Estimates, from a fitted model

Columns: ML-estimated band gap [eV]; ML-estimated Young's modulus [GPa]; ML-estimated linear thermal expansion coefficient [10⁻⁶/K]; ML-estimated incompressibility [GPa]
NaBi3Se5: 0.41, 47, 19.3, 41.0
Rb₂ZnSn₀.₂₅Ge₂.₇₅Se₈: 2.2, 29, 19.4, 20.2
Mg3LaN3: 2.6, 180, 10.6, 110
LiTi3O6 (space group P-3m1): 3.2, 150, 10.3, 122
BPb₅.₈₂Ba₀.₁₈BrO₇: 2.9, 46, 19.3, 37.3
Cs₃Bi₁.₅Sb₀.₅Br₉: 2.5, 18, 35.1, 13.2
Lu₀.₇₇Dy₀.₂₃VO₄: 3.7, 140, 4.5, 140
BaCu₂Sn₀.₈Ge₀.₂S₄: 2.1, 66, 11.6, 57